* BiCo8O4(PO4)3Cl4 in P1: ML-r2SCAN+U, without spin-orbit coupling, over all directions mean electron mass 8.7 electron masses
* triclinic C8Cl20N4P2S2 in No. 2: ML-r2SCAN+rVV10 mean electron mass 10.5 electron masses
* tetragonal Ca4AsNS in No. 107: ML-r2SCAN mean electron mass 0.40 electron masses
* monoclinic C10H9BrINO2 in No. 8: ML-r2SCAN+rVV10 mean electron mass 5.6 electron masses
* tetragonal Hg4Tl3K3F14 in No. 139: ML-r2SCAN mean electron mass 0.80 electron masses
* Cs7SrLu2B15O30 in R32: ML-r2SCAN mean electron mass 0.58 electron masses
* trigonal GaBaSiH in No. 156: ML-r2SCAN mean electron mass 0.29 electron masses
* RbBaYCl6 in P-1: ML-r2SCAN+rVV10 mean electron mass 5.1 electron masses
* monoclinic GaHg2NaF8 in No. 10: ML-r2SCAN mean electron mass 0.53 electron masses
* C16H13CuIN2P in P-1: ML-r2SCAN+rVV10 mean electron mass 6.1 electron masses
* tetragonal CoMn3Ca2Si4O15 in No. 111: ML-r2SCAN+U mean electron mass 3.9 electron masses
* K2ScCrO4 in P2/m: ML-r2SCAN+U+rVV10 mean electron mass 1.88 electron masses